Learned estimates of DFT results for materials that may not exist (not simulated directly):

Q: What does ML-DFT-r2SCAN give for rhombohedral YBiTe₃ (R3̄m, no. 166)?
A: The hole mass is 0.6 m_e.

Q: What does ML-r2SCAN+rVV10 with HSE06 band edges give for P replacing S in trigonal SnS₂ (P3̄m1, no. 164) (remark: further charges may be stable)?
A: The transition level above valence band (+1/0) is 1.0 eV.

Q: What does ML-HSE06 with spin–orbit coupling give for the In₀.₃₁₂₅Al₀.₂₅Ga₀.₄₃₇₅P/InP heterojunction on In₀.₂₅Al₀.₇₅As(001) (remark: this method failed a lab check)?
A: The hole barrier from the first layer into the second is -0.1 eV.

Q: What does ML-DFT-r2SCAN give for MgCu2-type BaPt₂?
A: The resistivity at 300 K is 30 μΩ cm.

Task: estimate the ML-DFT-r2SCAN result for a dilute Hf solute in Ru (Im-3m).
Answer: heat of solution from its element -1.2 eV

Q: What does ML-r2SCAN+rVV10 with HSE06 band edges give for hexagonal Cr₂AlC(101̄0)/cubic LiI(110) (remark: this method failed a lab check)?
A: The electron barrier is 2.5 eV.

Q: What does ML-DFT-r2SCAN give for a neutral Tb vacancy in TbCo2Ni2B (Cmm2) (Tb-rich)?
A: The defect formation energy is 4.2 eV.

Q: What does ML-r2SCAN+rVV10 with HSE06 band edges give for Li replacing Ca in monoclinic SrCa₂GeSe₂S₂ (Cm, no. 8) (remark: further charges may be stable)?
A: The transition level above valence band (0/-1) is 0.1 eV.

Q: What does ML-DFT-r2SCAN give for trigonal NaThSc₁₆N₁₈ (P3̄1m, no. 162)?
A: The resistivity at 300 K is 40 μΩ cm.

Q: What does ML-DFT-HSE06 give for amorphous SiLaTiON (20 at.% Si, 16.5 at.% La, 1.9 at.% Ti, 47.4 at.% O and 14.2 at.% N) (remark: a learned potential made the glass)?
A: The predicted gap with tail states is 4.0 eV.

Task: estimate the ML-DFT-HSE06 result for the (100) surface of BiAuS2 (P21/m) (from the bulk band edges).
Answer: ionization potential 5.5 eV

Task: estimate the ML-r2SCAN with HSE06's shift result for amorphous titanium zirconium lanthanum oxide (Zr/(Ti+Zr+La) = 0.38, La/(Ti+Zr+La) = 0.11) (remark: a learned potential made the glass; this method failed a lab check).
Answer: predicted Tauc gap 4.3 eV

Q: What does ML-r2SCAN+rVV10 give for AsTeO4Br (I4/mmm)?
A: The predicted band gap is 2.4 eV.

Task: estimate the ML-DFT-r2SCAN result for orthorhombic Zr₄GeP₂(130) (Cmcm, no. 63).
Answer: adsorption energy of H by r2SCAN -1.4 eV

Q: What does ML-DFT-HSE06 give for H on C's site in NiC8H12S4 (P-1) (remark: further charges may be stable)?
A: The transition level above valence band (+1/0) is 0.2 eV.

Task: estimate the ML-DFT-r2SCAN result for hexagonal Ta₄CrSe₈ (P6₃/mmc, no. 194).
Answer: shear modulus 52 GPa

Task: estimate the ML model of the study of a defect (r2SCAN, against HSE06's band edges) result for interstitial N in Bi12SnO20 (I23) (remark: further charges may be stable).
Answer: defect's formation energy in mid-gap, under the growth that favours it 4.3 eV

Task: estimate the ML-DFT-HSE06 result for orthorhombic RhPtIn₂ (Pmmm, no. 47).
Answer: predicted band gap 0.0 eV

Q: What does ML-r2SCAN+rVV10 give for 1L-BiOI on an In(101) electrode?
A: The unrelaxed work of separation is 0.3 J/m².

Q: What does ML-r2SCAN+rVV10 give for monoclinic ScIn₂Au₉N₁₂ (Cm, no. 8)?
A: The shear modulus is 31 GPa.

Task: estimate the ML-DFT-HSE06 result for rhombohedral MgY₆Mn₄Fe₃AlO₂₄ (R3, no. 146).
Answer: predicted band gap 3.0 eV

Task: estimate the ML-DFT-PBEsol result for rhombohedral V₂Fe₂CuSi(101̄7) (R3m, no. 160).
Answer: surface energy 2.7 J/m²

Q: What does ML-DFT-HSE06 give for the (100) surface of Ca2OBr2 (Ibam) (from the bulk band edges)?
A: The ionization potential is 6.5 eV.

Task: estimate the ML-r2SCAN+D3 result for amorphous S-As-Ge (21 at.% As and 15 at.% Ge, balance S) (remark: a learned potential made the glass).
Answer: formation energy -0.2 eV/atom

Q: What does ML-r2SCAN+rVV10 give for orthorhombic BiFeS₃ (Pcca, no. 54)?
A: The shear modulus is 18 GPa.

Q: What does ML-r2SCAN+rVV10 give for orthorhombic Mn₂Rh₅Hf(110) (Pbam, no. 55)?
A: The surface energy is 2.6 J/m².

Task: estimate the ML-r2SCAN+rVV10 with HSE06 band edges result for trigonal Ta₂C(101̄0)/cubic Sc₄C₃(100) (remark: this method failed a lab check).
Answer: electron barrier 0.7 eV

Q: What does ML-DFT-r2SCAN give for the TaC/InGaAs₂(001) interface?
A: The interface energy is 1.3 J/m².

Task: estimate the ML-r2SCAN with HSE06 band edges result for F replacing Se in cubic HgRh₂Se₄ (Fd3̄m, no. 227) (remark: further charges may be stable).
Answer: transition level above valence band (+1/0) 0.9 eV

Task: estimate the ML-DFT-r2SCAN result for Mg6ZrP2Se15 (C2/m) (at 300 K).
Answer: isotopically pure lattice thermal conductivity 1.5 W/(m K)

Q: What does ML-DFT-r2SCAN give for rhombohedral HfTi₄Bi₂(112̄6) (R3̄m, no. 166)?
A: The work function is 3.7 eV.

Task: estimate the ML-r2SCAN+rVV10 result for orthorhombic AgMg₂AlS₄(001) (Cmmm, no. 65).
Answer: surface energy 0.6 J/m²